Machine-learning estimates, not calculations

{"compound": "tin oxide (SnO₂)", "space_group": "P4₂/mnm", "system": "Sᵢ diffusion, rutile, q=-2", "method": "ML-estimated r2SCAN meta-GGA", "migration barrier [eV]": 0.53}
{"compound": "zinc-blende ZnSe", "space_group": "F4̄3m", "system": "complex of a Zr substitutional on Zn and an interstitial H atom", "method": "ML-HSE06 hybrid DFT", "binding energy of the complex for EF at the CBM (positive means attraction) [eV]": 0.43}
{"compound": "wurtzite AlN", "space_group": "P63mc", "system": "C on N's site next to interstitial Mn", "method": "estimated HSE06 hybrid DFT", "binding energy of the complex for EF at the CBM (positive means attraction) [eV]": 0.38}
{"compound": "wurtzite BeO", "space_group": "P63mc", "system": "F on O's site next to interstitial Fe", "method": "ML-estimated HSE06 hybrid DFT", "remark": "shallow levels aren't counted", "transition level ε(-/0) measured from the VBM [eV]": 7.13}
{"compound": "ordered Hf₀.₅Zr₀.₅O₂", "space_group": "Pc", "system": "complex of a Li substitutional on Zr and an interstitial C atom, atomically ordered alloy", "method": "ML-HSE06 hybrid DFT", "binding energy of the complex for Li_Zr⁻ + Cᵢ⁴⁺ ⇌ (Li_Zr–Cᵢ)³⁺ (positive means attraction) [eV]": 2.64}
{"compound": "monoclinic HfO2", "space_group": "P21/c", "system": "interstitial N next to interstitial Na", "method": "ML-predicted HSE06 hybrid DFT", "binding energy of the complex for Nᵢ⁻ + Naᵢ⁺ ⇌ (Nᵢ–Naᵢ)⁰ (positive means attraction) [eV]": 0.59}
{"compound": "α-quartz SiO2", "space_group": "P3221", "system": "I on O's site next to Zr on Si's site", "method": "ML-HSE06 hybrid DFT", "remark": "shallow levels aren't counted", "transition level ε(2-/-) measured down from the CBM [eV]": 0.13}
{"compound": "cobalt silicide (CoSi₂)", "space_group": "Fm3̄m", "system": "diffusion of the Y_Co-V_Co complex, fluorite-type", "method": "estimated r2SCAN meta-GGA", "migration barrier [eV]": 2.84}
{"compound": "α-Al₂O₃", "system": "complex of a B substitutional on Al and a N substitutional on O", "method": "ML-predicted HSE06 hybrid DFT", "binding energy of the complex for B_Al⁰ + N_O³⁺ ⇌ (B_Al–N_O)³⁺ (positive means attraction) [eV]": 2.76}
{"compound": "C-type Sc₂O₃", "system": "complex of a La substitutional on Sc and a Zr substitutional on Sc", "method": "estimated HSE06 hybrid DFT", "remark": "shallow levels aren't counted", "transition level ε(+/2+) measured from the VBM [eV]": 0.23}
{"compound": "Si₂N₂O", "space_group": "Cmc2₁", "system": "Nbᵢ diffusion, orthorhombic, q=+3", "method": "ML-predicted HSE06 hybrid DFT", "migration barrier [eV]": 1.17}
{"compound": "diamond cubic Si", "system": "complex of a substitutional Al dopant and a substitutional Zn dopant", "method": "ML-HSE06 hybrid DFT", "remark": "shallow levels aren't counted", "transition level ε(-/0) measured down from the CBM [eV]": 0.86}